Estimates, from a fitted model

ML-estimated lattice thermal conductivity [W/(m K)]
ZnCo$_{2}$ is 10
SiAsS$_{3}$ is 3.2
CrAgSe$_{1.3}$S$_{0.7}$ is 0.53
CsAs$_{2}$Ru$_{2}$ is 3.7
FeTaSeO is 6.4
P$_{2}$Fe$_{3}$S$_{8}$ is 3.5
GdAl$_{2}$Bi$_{2}$ (No. 164) is 4.8
ReOSe is 21